Estimates, from a fitted model

For each compound: ML-estimated volume per atom [Å³]; ML-estimated enthalpy of formation [eV atom⁻¹]; ML-estimated T_m [K]; ML-estimated thermal expansion coefficient α [ppm/°C]; ML-estimated heat conductivity [W/(m K)]
Y6W0.2Mo0.8O12 is 13.52 -3.56 2200 9.0 2.8
RbBiBr4O12 is 16.44 -0.36 630 34.2 0.9
BiGaCaS4 (P2_1/c) is 24.0 -1.10 1200 13.4 0.9
SrCuSbSe3 is 25.5 -0.90 990 15.1 0.69
BaTm2In2S7 is 23.7 -1.72 1400 11.3 0.9
H5CClO (P2_1/c) is 9.96 -0.61 280 32.1 1.7
LiNbTe2 (Pm) is 22.2 -0.81 1500 16.7 2.9
SrCdPbCO6 is 13.69 -1.79 1400 11.9 2.1
GaCoC5Cl3O5 is 19.23 -0.90 590 18.0 2.7
Na4CuC6S6N6 is 18.75 -0.18 540 25.0 1.9
V14CuH16N2O2F12 is 9.11 -1.51 1000 15.9 3.1
Na2TbF6 is 13.00 -3.59 960 23.0 2.5
Mn3Pd0.96Cd0.04N is 12.58 -0.42 1500 12.6 11
NdCl3O6 is 16.75 -0.88 600 28.3 1.7
Ca4NbAlO8 is 12.38 -3.33 2100 10.7 1.9
SrHo3MgAg3Sn4 is 24.1 -0.60 1400 15.6 13
NaZn2AlS4 is 21.0 -1.24 1400 10.0 2.5
RbZn2P2HSe8 is 26.2 -0.52 810 19.5 1.0
Rb2FeCuC6Ga6 is 17.17 0.06 1200 14.1 2.9
Fe2CoCl8 is 23.2 -1.03 590 21.1 1.7
K2TbO3 is 17.84 -2.59 1500 18.3 2.6
K6Co2Ge3As8 is 27.5 -0.44 990 24.1 1.4
BaCuSbF is 22.5 -1.84 1300 19.9 2.1
BaY4 (P6_3/mmc) is 37.7 -0.02 1300 12.7 5.1
ErZnAl2 is 18.68 -0.47 1300 15.2 41
Na3YHf3O12 is 12.98 -2.91 1700 13.4 1.9
KPrCdSe3 (Cmcm) is 29.6 -1.53 1300 18.4 1.1
LaV3Al7 is 16.81 -0.32 1700 11.3 5.0
HPt is 8.83 0.09 1000 11.7 45
Na2CdSb4O12 is 12.11 -1.70 1500 10.6 3.3
LiY2Se2S2N5 is 17.46 -0.72 940 17.3 2.7
SmTeIn is 28.5 -1.16 1500 15.5 9